{"compound": "B1 Cl2 K1 O3 Zn2", "space_group": "R32", "system": "hydrogen in an interstitial position, Δμ at the growth limit of lowest defect ΔH_f", "method": "ML-r2SCAN with HSE06 band edges", "remark": "further charges may be stable", "formation energy (E_F = E_g/2) [eV]": 1.37}
{"compound": "K1 Nb1 Te2", "space_group": "P63/mmc", "system": "hydrogen in an interstitial position, Δμ at the growth limit of lowest defect ΔH_f", "method": "ML-r2SCAN with HSE06 band edges", "remark": "further charges may be stable", "formation energy (E_F = E_g/2) [eV]": 1.29}
{"compound": "Cd2 Ge1 N4 Sn1", "space_group": "I-4", "system": "antisite tin on the cadmium sublattice, Δμ at the growth limit of lowest defect ΔH_f", "method": "ML-r2SCAN with HSE06 band edges", "remark": "further charges may be stable", "formation energy (E_F = E_g/2) [eV]": -1.00}
{"compound": "Hg1 S1", "space_group": "F-43m", "system": "lithium at the mercury position, Δμ at the growth limit of lowest defect ΔH_f", "method": "ML-r2SCAN+rVV10 with HSE06 band edges", "remark": "further charges may be stable", "formation energy (E_F = E_g/2) [eV]": 0.51}